Estimates for ideal, clean interfaces

tetragonal BaNb₇O₉ (001)/tetragonal AgIn₅Se₈ (001) interface; ML-r2SCAN+rVV10 (remark: this method failed a lab check: work of separation); interfacial work of separation 0.9 J/m²
tetragonal La₂O₂Te (101)/rhombohedral NaYS₂ (0001) interface; ML-r2SCAN+rVV10; interfacial work of separation 1.3 J/m²
trigonal IrGe₄ (101̄1)/cubic ZrRu (110) interface; ML-r2SCAN+rVV10; interfacial work of separation 3.2 J/m²
P4/nmm ZrS(001) on F-43m CdSe(110); ML-r2SCAN+rVV10 (remark: this method failed a lab check: work of separation); interfacial work of separation 0.5 J/m²
tetragonal HfO₂ (100)/orthorhombic SrY₂O₄ (001) interface; ML-r2SCAN+rVV10; interfacial work of separation 2 J/m²
hexagonal TaB₂ (101̄2)/SiC (100) [F4̄3m] interface; ML-r2SCAN+rVV10 (remark: this method failed a lab check: work of separation); interfacial work of separation 4.9 J/m²
cubic FeNi₃ (100)/cubic Co (110) interface; ML-r2SCAN+rVV10; interfacial work of separation 4.6 J/m²
monoclinic MoO₂ (010)/cubic Cr (100) interface; ML-r2SCAN+rVV10; interfacial work of separation 2.4 J/m²
trigonal SiO₂ (011̄1)/hexagonal CdS (112̄0) interface; ML-r2SCAN+rVV10; interfacial work of separation 0.6 J/m²
hexagonal Ru (101̄1)/tetragonal GeO₂ (100) interface; ML-r2SCAN+rVV10 (remark: this method failed a lab check: work of separation); interfacial work of separation 1.5 J/m²
Fm-3m HoTe(100) on Pm-3m Ti3AlN(100); ML-r2SCAN+rVV10; interfacial work of separation 2.1 J/m²
cubic Ba₂MgWO₆ (100)/tetragonal AgLaOS (102) interface; ML-r2SCAN+rVV10; interfacial work of separation 1.4 J/m²
cubic ZnSe₂ (110)/cubic BP (110) interface; ML-r2SCAN+rVV10; interfacial work of separation 1.3 J/m²
cubic La (100)/rhombohedral Ca₂PI (0001) interface; ML-r2SCAN+rVV10 (remark: this method failed a lab check: work of separation); interfacial work of separation 0.6 J/m²
orthorhombic V₆Si₅ (010)/monoclinic MgWO₄ (110) interface; ML-r2SCAN+rVV10 (remark: this method failed a lab check: work of separation); interfacial work of separation 2 J/m²
monoclinic PrNbO₄ (221̄)/rhombohedral MgAl₂Se₄ (0001) interface; ML-r2SCAN+rVV10; interfacial work of separation 0.4 J/m²